ML-r2SCAN+D3 predicts that amorphous As-Te-Sb (42 at.% Te and 15 at.% Sb, balance As) (remark: a learned potential made the glass) has an energy of formation of 0.09 eV atom⁻¹.

ML-r2SCAN predicts that amorphous Si₂₁Al₁₁.₁Y₄.₈Ti₂.₈O₃₈.₇N₂₁.₇ (remark: a learned potential made the glass) has an energy of formation of -2.37 eV atom⁻¹.

ML-r2SCAN+D3 predicts that amorphous Te-Ge-As-Si-Se (24 at.% Ge, 9 at.% As, 8 at.% Si and 8 at.% Se, balance Te) (remark: a learned potential made the glass) has an energy of formation of 0.03 eV atom⁻¹.

ML-r2SCAN gives amorphous Ti₁₉.₁Si₁₁.₈Sr₅.₉O₅₄.₄N₈.₉ (remark: a learned potential made the glass) an energy of formation of -2.78 eV atom⁻¹.

ML-r2SCAN predicts that amorphous Al59Sb41 oxide (remark: a learned potential made the glass) has an energy of formation of -2.52 eV atom⁻¹.

ML-r2SCAN+D3 gives amorphous Te-Ga-As (27 at.% Ga and 26 at.% As, balance Te) (remark: a learned potential made the glass) an energy of formation of -0.14 eV atom⁻¹.

ML-r2SCAN gives amorphous Ga62La38 oxide (remark: a learned potential made the glass) an energy of formation of -2.78 eV atom⁻¹.

ML-r2SCAN gives amorphous La₂₁.₂Si₁₄Ti₄.₈O₄₁.₄N₁₈.₆ (remark: a learned potential made the glass) an energy of formation of -2.76 eV atom⁻¹.

ML-r2SCAN predicts that amorphous Si₂₉.₇Y₆.₅O₅₂.₉N₁₀.₈ (remark: a learned potential made the glass) has an energy of formation of -2.69 eV atom⁻¹.

ML-r2SCAN gives amorphous silicon lanthanum titanium oxide (Si₀.₆₉La₀.₂₆Ti₀.₀₅O₁.₈₇) (remark: a learned potential made the glass) an energy of formation of -3.15 eV atom⁻¹.

ML-r2SCAN gives amorphous Si61Ta25Al14 oxide (remark: a learned potential made the glass) an energy of formation of -2.94 eV atom⁻¹.

ML-r2SCAN gives amorphous Si77Ta10Sc8Ti5 oxynitride with 37% N (remark: a learned potential made the glass) an energy of formation of -2.20 eV atom⁻¹.